These calculated values have been blurred a little, so none is exact.

The approximate HSE binding energy (positive if they attract) (between neutral defects) for the $\mathrm{Ga_{Si}}$-$\mathrm{P_{C}}$ complex in 4H-silicon carbide is 3.40 eV.
Approximate r²SCAN unrelaxed work of separation for crystalline NbTa on amorphous Al2O3 (remark: a learned potential made the glass): about 3.5 J/m².
For the shift of the electron barrier for Sn for Si in plane 4 (site 1, with 4 Si as neighbours) at a contact of amorphous Zr0.50Si0.50 on Si, sample 2, the approximate r²SCAN (VASP, relaxed) value is about -0.1 eV.
The approximate r²SCAN+rVV10 with HSE06 band edges conduction offset (film less substrate) for the Li$_2$S(110) [Fm$\bar{3}$m]/AlInAs$_2$(112) [P$\bar{4}$m2] [zincblende (110)] heterojunction is about 0.86 eV.
With exchange and correlation described by approximate r²SCAN (VASP, relaxed, k points: 4), the shift of the electron barrier for Ga substituting for Si in atomic plane 4 of the interface between amorphous Ti$_{0.50}$(Si,Ge)0.50 and Si$_{0.5}$Ge$_{0.5}$ (site 1, coordinated by 2 Ge and 2 Si, sample 1) is 0.9 eV.
Approximate HSE predicts the shift of the band offsets (Al0.25Ga0.75As less GaAs) for a substitutional In impurity (Al or Ga site) at the Al$_{0.25}$Ga$_{0.75}$As/GaAs(001) interface (1.56×10¹⁴/cm²) to be 0.0 eV.
The approximate HSE value of the binding energy (positive if they attract) (between neutral defects) for the $\mathrm{Ca_{Al}}$-$\mathrm{Li_{Al}}$ complex in aluminum nitride (AlN) is 1.3 eV.
For the electron barrier for the NiGe–AlN(10$\bar{1}$0) interface (remark: this method failed its lab check), the approximate r²SCAN with HSE06 band edges value is about 2.81 eV.
For PtSSe on SnSb2Te4 (remark: this method failed a lab check: barrier for holes), approximate r²SCAN+rVV10 with HSE06 band edges gives the hole barrier from the lower sheet into the upper as 1.08 eV.
Using approximate HSE, we find that the top of the highest hop in which the guest moves for P migration by the vacancy mechanism in AlAs (F-43m, zinc-blende, on As's site, paired with a vacancy of As, charge -1) is about 2.42 eV.
What does approximate HSE give for the conduction band offset (InAs less GaSb) of the InAs/GaSb(001) interface? -0.8 eV.
